Rough figures, taken from calculations and perturbed at random

The N_{O}–Ti_{Hf} center in HfO2 (Pca2_1) was studied in approximate HSE06 hybrid DFT, where its E_bind for N_{O}⁺³ + Ti_{Hf}⁰ -> (N_{O}-Ti_{Hf})⁺³ (positive = bound) equals 1.39 eV.

Within approximate HSE06 hybrid DFT, the Mg_{Si}–Si_{C} center in 4H-SiC (P6_3mc) is found to have an E_bind for E_F = E_v + E_g/2 (positive = bound) of 0.41 eV.